Surrogate-model predictions

crystal  functional  remark  work of interfacial separation [J m-2]
NbB$_2$(10$\bar{1}$1)/GeSe(100) interface  ML-estimated r2SCAN+rVV10  this method failed a lab check: work of separation  0.9
Ni$_3$S$_2$(10$\bar{1}$1)/TiAl(110) interface  ML-estimated r2SCAN+rVV10  -  3.1
hexagonal MoS$_2$(0001)/RbH(100) interface  ML-estimated r2SCAN+rVV10  -  0.3
P42/mnm MoO2(001) on I4/mcm Fe2B(001)  ML-estimated r2SCAN+rVV10  -  3
ScNi$_2$(110)/CuInS$_2$(101) interface  ML-estimated r2SCAN+rVV10  this method failed a lab check: work of separation  2.7
C2/m CoGe(110) on I4/mmm Ba2ZnN2(101)  ML-estimated r2SCAN+rVV10  this method failed a lab check: work of separation  1.3
W$_5$Si$_3$(100)/Mo$_3$Te$_4$(10$\bar{1}$1) interface  ML-estimated r2SCAN+rVV10  -  1.8
La$_2$Si$_2$O$_7$(011)/Rb$_2$S(110) interface  ML-estimated r2SCAN+rVV10  -  1
R-3m RbHoSe2(10-14) on Pnma SnSe(100)  ML-estimated r2SCAN+rVV10  -  0.5
Ta(110)/Mo$_3$B$_2$(201) interface  ML-estimated r2SCAN+rVV10  -  5.2
Li(110)/V$_2$AlC(10$\bar{1}$0) interface  ML-estimated r2SCAN+rVV10  -  1.7
Mo$_3$Ge(110)/Al(110) interface  ML-estimated r2SCAN+rVV10  -  4.7
Pm-3m NiAl(110) on I-42d AgGaSe2(110)  ML-estimated r2SCAN+rVV10  this method failed a lab check: work of separation  1.2
Gd$_3$BiO$_3$(001)/YOF(01$\bar{1}$2) interface  ML-estimated r2SCAN+rVV10  -  1
film of cubic rubidium hexachloroplatinate (100) on orthorhombic beryllium silicon nitride (010)  ML-estimated r2SCAN+rVV10  -  0.4
ScPt$_3$(111)/Fe$_4$N(111) interface  ML-estimated r2SCAN+rVV10  -  4.5
P63/mmc Tc(10-10) on P-6m2 TaN(10-10)  ML-estimated r2SCAN+rVV10  -  3.1
Ti$_2$InN(0001)/RbHgF$_3$(110) interface  ML-estimated r2SCAN+rVV10  this method failed a lab check: work of separation  4.4
hexagonal NbN(10$\bar{1}$1)/WB$_2$(0001) interface  ML-estimated r2SCAN+rVV10  -  4.5
PtTe(0001)/SrTe(100) interface  ML-estimated r2SCAN+rVV10  this method failed a lab check: work of separation  0.5
RuO$_2$(100)/MgO(100) interface  ML-estimated r2SCAN+rVV10  this method failed a lab check: work of separation  0.9
ScRh$_3$(111)/KBr(100) interface  ML-estimated r2SCAN+rVV10  this method failed a lab check: work of separation  0.6
TaNi$_3$(001)/ScS(100) interface  ML-estimated r2SCAN+rVV10  -  2.2
VN(100)/ZrN(100) interface  ML-estimated r2SCAN+rVV10  -  1.8